ML estimates for materials that may not exist.

orthorhombic Ta2PtCu (Pmm2), (010) surface by ML-r²SCAN → WF 4.74 eV
monoclinic La3NiGa (C2/m), (100) surface by ML-r²SCAN → WF 2.65 eV